crystal & space group & method & lowest plasmon [eV] \\
\hline
Sc₂Ti₃Al₁₀Sb & Cmmm & ML-r²SCAN & 16 \\
La₂PtSn & P4/mmm & ML-r2SCAN+rVV10 & 12 \\
Sc₂Bi₆Zr & P4/mbm & ML-r²SCAN & 15 \\
La6CuGa5 & Cmmm & ML-r²SCAN & 12 \\
MgTi₃Ru₄ & R-3m & ML-r²SCAN & 12 \\
NdTa₆ & P4/nbm & ML-r²SCAN & 19 \\
BaPtAl4 & Pmma & ML-r²SCAN & 13 \\
Sr₂Au₂Ga & C2/m & ML-r²SCAN & 9 \\
Th₃Ge₂ & P4/mbm & ML-r²SCAN & 15 \\
La₄Ni₅Sn₂ & P2/m & ML-r²SCAN & 12 \\
Pd₂AuSn & Fm-3m & ML-r²SCAN & 14 \\
TiScPt & Pnma & ML-r²SCAN & 13 \\
Hf2AlSn2 & P4/mbm & ML-r²SCAN & 16 \\
V₃Cr & R-3m & ML-r²SCAN & 10 \\
Hf2Nb2Co & I4/mmm & ML-r²SCAN & 17 \\
Ca8Ta3Al6V3 & P3 & ML-r²SCAN & 13 \\